Surrogate-model predictions for real and hypothetical materials (not simulated directly):

crystal & method & electron barrier [eV] \\
\hline
lead(001) on strontium molybdate (112) & ML-r²SCAN+rVV10 with HSE06 band edges & 0.93 \\
AgMg(110) on rutile-structured titanium dioxide (110) & ML-r²SCAN+rVV10 with HSE06 band edges & 0.40 \\
Pt$_3$Sn(111) on lanthanum scandate (001) & ML-r²SCAN+rVV10 with HSE06 band edges & 3.07 \\
rhenium(0001) on potassium tantalate (110) & ML-r²SCAN+rVV10 with HSE06 band edges & -0.20 \\
Zn(0001) on TiO2(110) (brookite structure) & ML-r²SCAN+rVV10 with HSE06 band edges & 0.42 \\
chromium(110) on beryllium oxide (10$\bar{1}$0) & ML-r²SCAN+rVV10 with HSE06 band edges & 4.99 \\
cadmium(0001) on lithium oxide (111) & ML-r²SCAN+rVV10 with HSE06 band edges & 4.73 \\
platinum(001) on calcium fluoride (111) & ML-r²SCAN+rVV10 with HSE06 band edges & 4.92 \\
CuPd(110) on Sr-ended strontium hafnate (101) & ML-r²SCAN+rVV10 with HSE06 band edges & 3.06 \\
platinum(111) on calcium titanate (001) & ML-r²SCAN+rVV10 with HSE06 band edges & 0.84 \\
copper(111) on barium oxide (110) & ML-r²SCAN+rVV10 with HSE06 band edges & 0.96 \\
Au(111) on GeO2(0001) (quartz structure) & ML-r²SCAN+rVV10 with HSE06 band edges & 0.77 \\
platinum(111) on potassium magnesium fluoride (110) & ML-r²SCAN+rVV10 with HSE06 band edges & 4.47 \\
Al(001) on LaScO3(100) (orthorhombic perovskite structure) & ML-r²SCAN+rVV10 with HSE06 band edges & 1.67 \\
Pt(111) on C(111) (diamond structure) & ML-r²SCAN+rVV10 with HSE06 band edges & 3.94 \\
antimony(0001) on strontium stannate (001) & ML-r²SCAN+rVV10 with HSE06 band edges & 0.26 \\